Estimates for ideal, clean interfaces

When the Ta2O5 (111)/RuAl (110) interface is calculated with surrogate r2SCAN+rVV10 (remark: this method failed a lab check: a work of adhesion's change between two substrates), the work of separation is 1.4 J/m².